Estimates for ideal, clean interfaces

Formula & Method & Remark & Work of separation (WoS) [J m⁻²] \\
\hline
P21212 Pd7Se4(110) on P63/mmc PtSn(10-10) & surrogate r2SCAN+rVV10 & - & 2 \\
Nb₃Sn (110) deposited on Sr₃SiO (100) & surrogate r2SCAN+rVV10 & this method failed a lab check: work of separation & 1.95 \\
ZrC (100) deposited on TiW (111) [bcc (111)] & surrogate r2SCAN+rVV10 & - & 3.23 \\
GaP (110) deposited on MgSe₂ (110) & surrogate r2SCAN+rVV10 & - & 0.92 \\